Machine-learning estimates for real and hypothetical materials (not simulated directly).

- orthorhombic Al1 Ni3 Y4 (#25): ML-r²SCAN daylight transmission at 10 nm thickness 28 %
- cubic O4 Ta1 Tl3 (#198): ML-r²SCAN mean vibrational frequency 234 cm^-1